These calculated values have been blurred a little, so none is exact

At the approximate r²SCAN level, Ru-vacancy-assisted migration of Ru-site In in Ru shows a 3D migration barrier of 2.52 eV.
At the approximate r²SCAN level, He hopping between interstitial positions in fluorite-type NiSi2 shows a 3D migration barrier of 3.79 eV.
According to approximate r²SCAN, Pd hopping between interstitial positions in wurtzite BeO (neutral charge state) has a migration energy barrier Em parallel to the (0 0 1) plane of 0.63 eV.
At the approximate r²SCAN level, Sn hopping between interstitial positions in zircon-type HfO4Si (neutral charge state) (remark: The lowest form's or the saddle's largest moves, in the smaller cell and then in HSE06, add up to over 0.8 Å, so HSE06's value is less sure) shows a migration barrier Em in the [0 0 1] direction of 0.33 eV.
At the approximate HSE level, Ca hopping between interstitial positions in rutile GeO2 (2+ charge state) shows a migration barrier Em in the [0 0 1] direction of 0.15 eV.
According to approximate r²SCAN, Fe hopping between interstitial positions in hexagonal BN (neutral charge state, unpaired electrons: 2) has a migration energy barrier Em parallel to the (0 0 1) plane of 0.58 eV.
According to approximate HSE, N hopping between interstitial positions in InP (1+ charge state, unpaired electrons: 2) (remark: If the spin changes on the way, to 0 unpaired electrons, the barrier in r2SCAN could be as low as 1.08 eV; If the spin changes on the way, to 0 unpaired electrons, the barrier in HSE06 could be as low as 1.18 eV) has a 3D migration barrier of 1.37 eV.
At the approximate r²SCAN level, La-vacancy-assisted migration of La-site Al in hexagonal La2O3 (3- charge state) (remark: The lowest form's or the saddle's largest moves, in the smaller cell and then in HSE06, add up to over 0.8 Å, so HSE06's value is less sure) shows a migration energy barrier Em parallel to the (0 0 1) plane of 1.6 eV.
According to approximate r²SCAN, Ta migration by the vacancy mechanism in TiC [Fm-3m] (rock-salt, on Ti's site, paired with a vacancy of Ti) (remark: The search reached its limit of time before it had tried every likely hop, so a lower path is likelier than usual; The C atoms round a vacancy of Ti can bond to each other in many ways, of which a search meets only some) has a 3D migration barrier of 7.54 eV.
According to approximate HSE, S migration by the vacancy mechanism in ZnO [P63mc] (wurtzite, on O's site, paired with a vacancy of O, charge +2) has a migration energy barrier Em parallel to the (0 0 1) plane of 1.15 eV.
According to approximate r²SCAN, Co-vacancy-assisted migration of Co-site Ga in hcp Co has a 3D migration barrier of 0.41 eV.
At the approximate r²SCAN level, In migration by the interstitial mechanism in HfZrO4 [Pc] (ordered ferroelectric, charge +3) (remark: r2SCAN's barrier changed by +0.40 eV from the smaller supercell to the larger, so it may not be converged in the cell's size) shows a migration barrier Em in the [1 0 0] direction of 2.39 eV.